Machine-learning estimates, not calculations

film of YTaO4 (010) on Li3N (10-10) | estimated r2SCAN+rVV10 | work of separation W_sep: 1.33 J/m^2
film of Nb (111) on Ta2C (0001) | estimated r2SCAN+rVV10 | work of separation W_sep: 4.35 J/m^2